Estimates, from a fitted model

For each compound: ML-estimated polycrystalline bulk modulus [GPa]; ML-estimated highest phonon frequency [cm-1]; ML-estimated modulus of elasticity [GPa]
Ce2O2.85S0.15, 110 475 137
Fd-3m PrV2, 76 275 49.4
Hg9S8, 20 340 35.0
K24Si136, 80 502 127
La1.9Ce0.1S3, 76 309 85
RbP3, 13 610 19.2
bismuth monophosphide (BiP), 44 276 59
LiYCoSi2, 90 459 162
CSSc2, 130 494 221
Fe2.34Si0.66O4, 150 927 141
CoLiH3, 73 1514 140
SnZrSe, 100 221 149
GeIr2Se5, 80 280 104
Mo2ReK6Br18, 14 276 16.9
Eu2CuO3, 120 434 125
Mn0.44Co0.56, 140 294 205